Rough figures, taken from calculations and perturbed at random

approximate HSE06 run on α-quartz SiO2, S occupying one O site in the first coordination shell of a single O vacancy finished: binding energy (positive if they attract) (between neutral defects) = 0.46 eV
approximate HSE06 run on wurtzite GaN, Mn on Ga's site next to interstitial N finished: energy of the +1/0 transition above the valence band top = 1.29 eV
approximate HSE06 run on HfZrO4 (space group Pc), W atom occupying a Hf site next to Y replacing a Hf atom, an ordered alloy finished: transition level below conduction band (-1/-2) = 0.69 eV
approximate HSE06 run on zinc-blende SiGe, nearest-neighbor pair of a germanium vacancy and boron at a silicon site, an ordered alloy (remark: B_Si–v_Ge(+1) can rearrange into a lower defect; B_Si–v_Ge(0) can rearrange into a lower defect; at or just beyond a band edge in HSE06) finished: +1/0 level below the conduction band minimum = 0.72 eV
approximate HSE06 run on monoclinic ZrO2, complex of substitutional Al on the Zr sublattice and a F atom at an interstitial site (remark: Al_Zr–F_i(0) can rearrange into a lower defect; Al_Zr–F_i can rearrange into a lower defect; the host may rearrange around F_i(0); F_i can rearrange into a lower defect) finished: binding energy (positive if they attract) (between neutral defects) = 2.12 eV
approximate HSE06 run on bixbyite In2O3, 1NN complex of the O interstitial with a single O interstitial finished: (+2/+1) level measured from the valence band maximum = 0.6 eV
approximate r2SCAN run on Al2O3 (space group C2/m), +1 state of the interstitial Cl atom, θ-phase finished: hopping barrier for long-range diffusion (along [0 1 0]) = 0.07 eV
approximate HSE06 run on wurtzite BeO, +1 state of Na on interstitial sites finished: rate-limiting migration barrier (within the (0 0 1) plane) = 0.17 eV